Cu3TaS4 (copper tantalum sulfide) in P-43m, hydrogen interstitial; ML-HSE06 hybrid DFT (remark: further charges may be stable); (0/+) CTL above the VBM 1.3 eV
wurtzite-stannite Cu2HgSe4Si, substitutional silver impurity at the copper site; ML-DD-RSH-CAM (remark: further charges may be stable); (0/+) CTL above the VBM 0.5 eV
O5PbSi2 in Pnma, substitutional titanium impurity at the lead site; ML-r2SCAN with HSE06 band edges (remark: further charges may be stable); (0/+) CTL above the VBM 3.3 eV
NaNdO8Se2 in P-1, vacant oxygen site; ML-HSE06 hybrid DFT (remark: further charges may be stable; 4f levels left out); (0/+) CTL above the VBM 1.4 eV